# Output of a DFT surrogate for possibly hypothetical materials

tetragonal Y₄LiSe₅ in #87
functional: ML-r2SCAN meta-GGA
DOS at EF: 0.34 per eV per atom

tetragonal Hf₂IrAl₈ in #123
functional: ML-r2SCAN meta-GGA
width of the energy range where the principal components of Re ε differ in sign: 0.00 eV